Estimated by a model fitted to DFT

* anatase TiO2, first-neighbour pair formed by Mg substituting for Ti and one As atom in place of a host Ti atom: ML-estimated HSE06 (remark: shallow levels aren't counted) -1/-3 level relative to the VBM 3.51 eV
* β-Ga2O3 (C2/m), nearest-neighbour pair of substitutional Zr on the Ga site and W at a site normally held by Ga: estimated HSE06 binding energy associated with W_Ga(+2) + Zr_Ga(+1) → W_Ga–Zr_Ga(+3) -0.65 eV
* monoclinic HfO2, nearest-neighbour pair of one Sn atom in place of a host Hf atom and one K atom in place of a host Hf atom: ML-HSE06 binding energy (positive if they attract) (K_Hf(-3) + Sn_Hf(0) → K_Hf–Sn_Hf(-3)) 0.35 eV
* wurtzite GaN (P63mc), Sr_Ga-N_i complex: ML-HSE06 binding energy (positive if they attract) (Fermi level at the valence band's top) 1.53 eV
* wurtzite ZnO, I on O's site next to Sn on Zn's site: ML-predicted HSE06 binding energy when E_F lies at mid-gap -1.19 eV
* cubic GaP, S_P-V_P complex: surrogate HSE06 pair binding energy for a Fermi level at the conduction band's bottom 0.77 eV
* BN (F-43m), Li on B's site next to Mn on B's site: ML-estimated HSE06 (remark: shallow levels aren't counted) thermodynamic -1/-2 level above the valence band 3.33 eV
* zinc-blende CdTe, La substituting for Cd paired with substitutional Sn on the Cd site at nearest-neighbour distance: ML-HSE06 pair binding energy (La_Cd(+1) + Sn_Cd(+2) → La_Cd–Sn_Cd(+3)) -0.45 eV
* α-quartz SiO2, Fe on Si's site next to interstitial Na: ML-predicted HSE06 (remark: shallow levels aren't counted) position of the +1/0 level above the VBM 1.16 eV
* B1 MgO, complex of tin in place of one magnesium atom and strontium replacing a magnesium atom: estimated HSE06 binding energy (positive if they attract) (Sn_Mg(-1) + Sr_Mg(0) + e⁻ → Sn_Mg–Sr_Mg(-2)) 0.24 eV
* wurtzite AlN, Zn on Al's site next to interstitial Fe: ML-HSE06 pair binding energy for a Fermi level at the valence band's top 1.06 eV
* ceria (CeO2) (Fm-3m), complex of one Mn atom in place of a host Ce atom and Cu at an interstitial site at nearest-neighbour separation: ML-predicted HSE06 (remark: shallow levels aren't counted) +3/+2 thermodynamic level (from VBM) 0.76 eV
* germanium, nearest-neighbor pair of Pt at a Ge site and O on the Ge site: ML-estimated HSE06 (remark: shallow levels aren't counted) E(+2/+1) − E_VBM 0.02 eV
* MoS2, He in interstitial configuration with charge +2, bulk 2H: estimated HSE06 hopping barrier for long-range diffusion 0.98 eV
* SiC, Fe atom at an interstitial site with charge +1, 4H: surrogate HSE06 activation energy for migration 2.39 eV
* zinc-blende BAs, complex of an Y_B substitution and a fluorine interstitial: ML-estimated HSE06 complex binding energy, Y_B(0) + F_i(+1) → Y_B–F_i(+1) 0.77 eV
* zinc-blende InP, P vacancy next to a single C interstitial: ML-estimated HSE06 defect-pair binding energy for v_P(+1) + C_i(+1) → v_P–C_i(+2) 1.55 eV
* β-Si3N4, complex of O at a site normally held by N and the Ga_N substitutional defect at nearest-neighbour separation: surrogate HSE06 (remark: shallow levels aren't counted) ε(+3/+2) above the valence band maximum 0.36 eV
* HfSiO4 (I41/amd), vacancy of Si next to interstitial Co: ML-predicted HSE06 (remark: shallow levels aren't counted) E(+2/+1) − E_VBM 1.47 eV
* silicon, Ag atom occupying a Si site paired with Zn replacing a Si atom: ML-predicted HSE06 energy released by the reaction Ag_Si(+1) + Zn_Si(0) → Ag_Si–Zn_Si(+1) 1.73 eV
* C (Fd-3m), interstitial Pd diffusion, diamond-cubic, charge +2: ML-r2SCAN long-range migration barrier 3.54 eV
* wurtzite BeO, N atom at an interstitial site in the 0 charge state: ML-predicted r2SCAN migration barrier 1.78 eV
* hexagonal La2O3, one As atom in place of a host La atom in the first coordination shell of the Na-on-La substitution: ML-predicted HSE06 (remark: shallow levels aren't counted) +2/0 thermodynamic level below the CBM 4.27 eV
* monoclinic ZrO2, Na on Zr's site next to interstitial H: ML-predicted HSE06 (remark: shallow levels aren't counted) thermodynamic charge transition level (0/-2) from the valence band 1.44 eV